Values estimated by a neural network for materials that may not exist.

Calculations on Rb13Ag2P5 (P63/mmc) with ML-DFT (r2SCAN) yield a hole Fröhlich coupling constant of 4.5.
Calculations on YTaCu2Mo4O16 (P-1) with ML-DFT (r2SCAN) yield a hole Fröhlich coupling constant of 3.9.
With ML-r2SCAN+rVV10 and r2SCAN, we obtain for SbYSe3 (R-3) a hole Fröhlich coupling constant of 1.45.
Calculations on Bi4Te5O (Cm) with ML-r2SCAN+rVV10 and r2SCAN yield a hole Fröhlich coupling constant of 0.59.